Surrogate-model predictions

diamond cubic Si (Fd-3m), Cl on Si's site next to Se on Si's site / ML-estimated DFT-HSE06 / pairing energy for neutral defects (energy cost of separating the pair): 2.4 eV
alpha-SnO (P4/nmm), Al on Sn's site next to F on O's site / ML-estimated DFT-HSE06 / pairing energy for Al_Sn^{×} + F_O^{•} -> (Al_Sn–F_O)^{•} (energy cost of separating the pair): 0.11 eV
tetragonal O2Zr, Fe_i migration, q = +2 / ML-estimated DFT-r2SCAN / migration barrier: 2.27 eV
2H-S2W (P63/mmc), (Te_S + N_S) complex / ML-estimated DFT-HSE06 / pairing energy for neutral defects (energy cost of separating the pair): 0.18 eV
ordered zinc-blende Si0.5Ge0.5, Fe_i migration, q = +2 / ML-predicted DFT-HSE06 / migration barrier: 0.78 eV
alpha-quartz O2Si, (Sc_Si + Ga_Si) complex / ML-DFT-HSE06 / pairing energy for Ga_Si^{×} + Sc_Si^{×} -> (Ga_Si–Sc_Si)^{×} (energy cost of separating the pair): 0.8 eV
cubic BAs (F-43m), Sr on B's site next to Zn on B's site / ML-estimated DFT-HSE06 (remark: shallow levels aren't counted) / charge-state transition level (+/0) referenced to the VBM: 0.08 eV
cubic CdTe, (Hf_Cd + Cl_Te) complex / estimated DFT-HSE06 / pairing energy for Cl_Te^{•} + Hf_Cd^{••} -> (Cl_Te–Hf_Cd)^{•••} (energy cost of separating the pair): -0.61 eV
hexagonal BN, (Mg_B + C_N) complex / ML-estimated DFT-HSE06 / pairing energy for p-type limit, EF = Ev (energy cost of separating the pair): 1.68 eV
ferroelectric orthorhombic HfO2, (Li_i + Fe_i) complex / surrogate DFT-HSE06 / pairing energy for Fe_i^{•••} + Li_i^{•} -> (Fe_i–Li_i)^{••••} (energy cost of separating the pair): -0.37 eV
tetragonal O3SrTi, (V_O + Ca_Sr) complex / surrogate DFT-HSE06 / pairing energy for Ca_Sr^{×} + V_O^{••} -> (Ca_Sr–V_O)^{••} (energy cost of separating the pair): -0.16 eV
β-Ga2O3, Nb_i migration, q = +2 / surrogate DFT-r2SCAN / migration barrier: 1.24 eV
LiTaO3 (R3c), Sn migration by the interstitial mechanism, rhombohedral, charge +2 / ML-estimated DFT-HSE06 / migration barrier: 1.82 eV
3C-GaP, (Sc_Ga + O_P) complex / ML-estimated DFT-HSE06 / pairing energy for neutral defects (energy cost of separating the pair): 0.8 eV
bixbyite O3Y2, (Li_i + C_Y) complex / ML-DFT-HSE06 / pairing energy for C_Y^{•••} + Li_i^{•} -> (C_Y–Li_i)^{••••} (energy cost of separating the pair): 0.06 eV
sinoite (N2OSi2), (V_Si + S_N) complex / ML-DFT-HSE06 (remark: shallow levels aren't counted) / charge-state transition level (2-/3-) under the CBM: 2.31 eV
β-Si3N4 (P63/m), Na on Si's site next to a vacancy of Si / ML-predicted DFT-HSE06 / pairing energy for n-type limit, EF = Ec (energy cost of separating the pair): -2.83 eV
wurtzite AlN (P63mc), Mn on Al's site next to Si on Al's site / estimated DFT-HSE06 (remark: shallow levels aren't counted) / charge-state transition level (3+/2+) under the CBM: 5.57 eV
sphalerite SeZn, (Nb_Zn + Al_Zn) complex / ML-estimated DFT-HSE06 / pairing energy for Al_Zn^{•} + Nb_Zn′ -> (Al_Zn–Nb_Zn)^{×} (energy cost of separating the pair): 0.45 eV
beta-CSi, (Sn_C + B_C) complex / estimated DFT-HSE06 / pairing energy for n-type limit, EF = Ec (energy cost of separating the pair): 0.18 eV
hexagonal La2O3, V_O-mediated Te_O diffusion, q = +2 / estimated DFT-r2SCAN / migration barrier: 2.27 eV
Cu2O (Pn-3m), (Be_i + S_O) complex / ML-predicted DFT-HSE06 / pairing energy for neutral defects (energy cost of separating the pair): 0.04 eV
bixbyite O3Sc2, (Ni_i + N_i) complex / ML-estimated DFT-HSE06 (remark: shallow levels aren't counted) / charge-state transition level (+/0) referenced to the VBM: 2.65 eV
2H-MoS2, (Sb_Mo + C_S) complex / surrogate DFT-HSE06 (remark: shallow levels aren't counted) / charge-state transition level (-/2-) referenced to the VBM: 1.27 eV
rutile O2Ti, (Sn_Ti + N_O) complex / surrogate DFT-HSE06 (remark: shallow levels aren't counted) / charge-state transition level (5+/4+) referenced to the VBM: 1.52 eV
rock-salt MgO, (F_i + La_Mg) complex / ML-DFT-HSE06 / pairing energy for La_Mg^{•} + F_i^{×} -> (La_Mg–F_i)^{•} (energy cost of separating the pair): 0.43 eV
diamond-cubic Ge (Fd-3m), (Ni_Ge + Ga_Ge) complex / ML-predicted DFT-HSE06 / pairing energy for Ga_Ge′ + Ni_Ge^{×} + h⁺ -> (Ga_Ge–Ni_Ge)^{×} (energy cost of separating the pair): 0.24 eV
θ-Al2O3 (C2/m), La on Al's site next to interstitial K / ML-estimated DFT-HSE06 / pairing energy for La_Al^{•} + K_i^{•} -> (La_Al–K_i)^{••} (energy cost of separating the pair): -0.08 eV
zircon-type HfO4Si, (Ga_O + Al_Si) complex / ML-estimated DFT-HSE06 (remark: shallow levels aren't counted) / charge-state transition level (2-/3-) referenced to the VBM: 5.77 eV
wurtzite GaN (P63mc), As on N's site next to interstitial F / estimated DFT-HSE06 (remark: shallow levels aren't counted) / charge-state transition level (2+/+) referenced to the VBM: 0.61 eV
rhombohedral FOY, Ar_i migration, q = 0 / ML-DFT-r2SCAN / migration barrier: 1.35 eV
bixbyite In2O3, (O_i + Be_In) complex / surrogate DFT-HSE06 / pairing energy for Be_In′ + O_i^{×} -> (Be_In–O_i)′ (energy cost of separating the pair): 0.8 eV